Estimated by a model fitted to DFT

At the surrogate HSE06 level, a substitutional Cd impurity at the Hf site next to a substitutional C impurity at the O site in monoclinic hafnia (remark: shallow levels aren't counted) shows an acceptor ionization energy (0/-) of 3.49 eV.
At the ML-estimated HSE06 level, a Ni interstitial next to a substitutional Na impurity at the Zr site in m-zirconium dioxide (remark: shallow levels aren't counted) shows an acceptor ionization energy (0/-) of 1.63 eV.
According to ML-estimated HSE06, a substitutional F impurity at the Si site next to a substitutional Be impurity at the C site in 4H-silicon carbide (remark: shallow levels aren't counted) has a transition level ε(+/0) measured from the VBM of 1.21 eV.
According to ML-predicted HSE06, an O self-interstitial next to a substitutional Sn impurity at the Hf site in zircon-type hafnium orthosilicate (remark: shallow levels aren't counted) has a transition level ε(2-/4-) measured from the VBM of 5.67 eV.